These calculated values have been blurred a little, so none is exact

Crystal & Case & Method & Remark & Result \\
\hline
monoclinic hafnium oxide & sulfur–vacancy complex (SO–VO) & approximate HSE06 & a level of S_O–v_O may be missing & transition level above valence band (+1/0) 4.79 eV \\
alpha-alumina & gallium–copper complex (Ga$_{\mathrm{Al}}$–Cu$_{\mathrm{i}}$) & approximate HSE06 & - & binding energy (positive if they attract) (Ga_Al(0) + Cu_i(+3) → Ga_Al–Cu_i(+3)) 0.12 eV \\